Surrogate-model predictions

Task: estimate the ML-estimated r2SCAN result for Zr atom at an interstitial site [+2] in YF3 (orthorhombic).
Answer: activation energy for migration 1.68 eV

Q: What does ML-estimated r2SCAN give for Zr substituting Si and migrating via a Si vacancy [-2] in SiC (space group F-43m) (3C)?
A: The migration energy is 4.06 eV.

Q: What does ML-HSE06 give for hafnium hopping via vacancies in BAs (space group F-43m) (zinc-blende, on B's site, paired with a vacancy of B, charge -2)?
A: The migration enthalpy is 3.83 eV.

Task: estimate the ML-r2SCAN result for Cl(N) diffusing via V(N), q = +3 in AlN (space group P63mc) (wurtzite).
Answer: migration enthalpy 4.55 eV

Q: What does estimated HSE06 give for interstitially diffusing Co in charge state +3 in ZrO2 (space group P21/c) (monoclinic)?
A: The rate-limiting migration barrier is 3.44 eV.

Q: What does estimated r2SCAN give for Sn_int [+4] in In0.5Ga0.5As, with In and Ga in alternate (001) planes (the real alloy is mostly random)?
A: The migration barrier is 1.56 eV.

Q: What does ML-HSE06 give for the -1 state of diffusing I interstitials in Sc2O3 (bixbyite)?
A: The activation energy for migration is 1.63 eV.

Task: estimate the estimated r2SCAN result for diffusing Hf interstitials carrying total charge +4 in bulk 2H-WS2.
Answer: migration barrier 1.63 eV